{"compound": "CdIn2VO6", "space_group": "#15", "method": "ML-r²SCAN+U", "energy distance to the next-lowest conduction band with the same spin orientation [eV]": 0.12}
{"compound": "K3Mn2USe6", "space_group": "#12", "method": "ML-r²SCAN+U", "energy distance to the next-lowest conduction band with the same spin orientation [eV]": 0.02}
{"compound": "PuBr2Cl2", "space_group": "#65", "method": "ML-r²SCAN+rVV10", "energy distance to the next-lowest conduction band with the same spin orientation [eV]": 0.05}
{"compound": "Al2Ni2Bi2MoO12", "space_group": "#6", "method": "ML-r²SCAN+U", "energy distance to the next-lowest conduction band with the same spin orientation [eV]": 0.35}